Learned estimates of DFT results for possibly hypothetical materials (not first-principles results):

When amorphous (Ta2O5)0.708(ZnO)0.23(In2O3)0.062 is calculated with ML-r²SCAN+rVV10 (remark: a learned potential made the glass), the per-atom formation energy is -2.86 eV per atom.
When Au2Pt2Pd3Co (02-21) [R3m, #160] is calculated with ML-DFT-r2SCAN, the vacuum work function is 5.16 eV.
When InSb2Te (210) [P4/mmm, #123] is calculated with ML-r²SCAN+rVV10, the γ_surf is 0.44 J/m^2.
When SbO2 (diantimony tetroxide) [C2/m, #12] is calculated with ML-r²SCAN+rVV10 (remark: without LO-TO splitting), the ω_max(Γ) is 790 cm⁻¹.